Q: What does ML-RPBE give for PdTi39N40 (130) (I4, #79)?
A: The E_ads of CO (RPBE) is -0.99 eV.

Q: What does ML-r2SCAN meta-GGA give for HgV2Bi4 (001) (I-42m, #121)?
A: The E_ads of OOH (r2SCAN) is 3.87 eV.

Q: What does an ML model of the study of adsorption in HSE06 (starting from r2SCAN's structures) give for MgAlSbTe (11-20) (R3m, #160)?
A: The adsorption energy E_ads of OH calculated with the HSE06 hybrid functional is -0.53 eV.

Task: estimate the ML-r2SCAN meta-GGA result for YTh2Si2 (210) (P4/mbm, #127).
Answer: hydrogen adsorption energy calculated with the r²SCAN functional -1.13 eV

Q: What does ML-r2SCAN meta-GGA give for SrNi9Si2 (010) (Pm, #6)?
A: The E_ads of COOH (r2SCAN) is -2.22 eV.

Q: What does ML-r2SCAN meta-GGA give for ZnMgTe2 (112) (P-4m2, #115)?
A: The hydrogen adsorption energy calculated with the r²SCAN functional is 1.54 eV.

Task: estimate the ML-r2SCAN meta-GGA result for the (10-10) surface of Cr4SC3 (P63/mmc).
Answer: fluorine adsorption energy calculated with the r²SCAN functional -1.11 eV

Task: estimate the ML model of the study of adsorption in HSE06+D4 (starting from r2SCAN's structures) result for La2AgZn6 (110) (Fm-3m, #225).
Answer: E_ads(O) from HSE06+D4 -2.14 eV

Q: What does an ML model of the study of adsorption in HSE06 (starting from r2SCAN's structures) give for terbium orthoborate (112) (Pnma, #62)?
A: The ΔE_H* (HSE06) is 1.35 eV.

Task: estimate the ML model of the study of adsorption in HSE06 (starting from r2SCAN's structures) result for CaLa4Al5 (100) (P4/mmm, #123).
Answer: adsorption energy E_ads of CO calculated with the HSE06 hybrid functional -1.81 eV

Q: What does ML-RPBE give for In6Sb2As3P (0001) (R3, #146)?
A: The ΔE_N (RPBE) is 1.46 eV.

Q: What does ML-RPBE give for Mg6CdBi (30-31) (P-6m2, #187)?
A: The ΔE_H (RPBE) is -0.04 eV.

Task: estimate the ML model of the study of adsorption in HSE06+D4 (starting from r2SCAN's structures) result for Nb10Si3S8 (100) (Pmc21, #26).
Answer: E_ads(S) from HSE06+D4 -1.86 eV

Task: estimate the ML-RPBE result for Cu3Ru4O12 (100) (Im-3, #204).
Answer: E_ads of OOH (RPBE) 3.59 eV

Task: estimate the ML-RPBE result for La2MnNi9 (111) (P4/mmm, #123).
Answer: ΔE_N (RPBE) -0.90 eV

Q: What does ML-BEEF-vdW, on RPBE's structures give for NiTi2V2N3 (01-11) (P-3m1, #164)?
A: The O adsorption energy (BEEF-vdW) is -1.63 eV.

Task: estimate the ML-r2SCAN meta-GGA result for BaCaBe2O4 (101) (P21/m, #11).
Answer: E_ads of H2O (r2SCAN) -0.90 eV

Task: estimate the ML-RPBE result for Y2Sc3S6 (001) (C2/m, #12).
Answer: E_ads of OH (RPBE) -1.97 eV

Task: estimate the ML-RPBE result for Th3UC4 (100) (P4/mmm, #123).
Answer: ΔE_N (RPBE) -1.48 eV

Q: What does ML-RPBE give for Y11Rh4Zn9 (151) (Cmmm, #65)?
A: The E_ads of OOH (RPBE) is 1.45 eV.

Task: estimate the ML-r2SCAN meta-GGA result for Sn4Ti3O14 (010) (Cmmm, #65).
Answer: E_ads of H2O (r2SCAN) -1.21 eV

Q: What does ML-r2SCAN meta-GGA give for Ti3O2 (0001) (R-3c, #167)?
A: The hydrogen adsorption energy calculated with the r²SCAN functional is -1.09 eV.

Task: estimate the ML-RPBE result for the (10-12) surface of HfScNbN3 (P-6m2).
Answer: ΔE_N (RPBE) -1.54 eV

Q: What does ML-RPBE give for the (01-15) surface of MnAlCu5SeO3 (R-3)?
A: The ΔE_O (RPBE) is 0.98 eV.

Q: What does an ML model of the study of adsorption in HSE06+D4 (starting from r2SCAN's structures) give for TaSn2 (103) (I4/mmm, #139)?
A: The E_ads(O) from HSE06+D4 is -1.58 eV.

Q: What does an ML model of the study of adsorption in HSE06 (starting from r2SCAN's structures) give for EuGePbO3 (001) (C2/m, #12)?
A: The adsorption energy E_ads of OH calculated with the HSE06 hybrid functional is -0.04 eV.

Task: estimate the ML-r2SCAN meta-GGA result for Cu13Ta3 (110) (P4/mmm, #123).
Answer: oxygen adsorption energy calculated with the r²SCAN functional -2.12 eV

Task: estimate the ML model of the study of adsorption in HSE06+D4 (starting from r2SCAN's structures) result for Ti3SnIr2 (10-10) (P63/mmc, #194).
Answer: E_ads of OH (HSE06+D4) -1.97 eV

Q: What does ML-r2SCAN meta-GGA give for the (0001) surface of Ru5Ga4 (P-3m1)?
A: The E_ads of OOH (r2SCAN) is 3.29 eV.

Q: What does ML-RPBE give for TiRh3Al2 (001) (P4/nmm, #129)?
A: The E_ads of CO (RPBE) is -0.73 eV.

Task: estimate the ML-r2SCAN meta-GGA result for Zr4BIn3 (100) (Pm-3m, #221).
Answer: hydrogen adsorption energy calculated with the r²SCAN functional -0.95 eV

Q: What does an ML model of the study of adsorption in HSE06+D4 (starting from r2SCAN's structures) give for VCu6Zn5 (221) (Cmmm, #65)?
A: The E_ads(H) from HSE06+D4 is -0.71 eV.